According to an ML model of a dielectric-dependent hybrid+SOC, the junction between SrHfO3 and NaSbO3 (substrate: AgSbO3(001)) (remark: this method failed a lab check) has an E_c(NaSbO3) - E_c(SrHfO3) of -3.4 eV.
According to ML-r2SCAN, Sb in Ag at 700 K has a grain-boundary segregation free energy ΔG_seg of -0.2 eV.
At the ML-r2SCAN level, ordered Hf0.5Zr0.5As in R-3m, #166 shows a plasma frequency of 5.6 eV.
According to ML-r2SCAN+rVV10, the molybdenum sulfide Mo2S in P4/nmm, #129 has a plasma frequency of 4.2 eV.